Estimated by a model fitted to DFT

[estimated HSE06] baddeleyite-type hafnium oxide, W_Hf-Mn_Hf: binding energy of the complex for Mn_Hf^{0} + W_Hf^{2+} → (Mn_Hf-W_Hf)^{2+} (energy cost of separating the pair) = 0.14 eV
[ML-HSE06] 4H-silicon carbide (P6_3mc), Zn_C-Be_Si: binding energy of the complex for Be_Si^{2-} + Zn_C^{-} → (Be_Si-Zn_C)^{3-} (energy cost of separating the pair) = -0.19 eV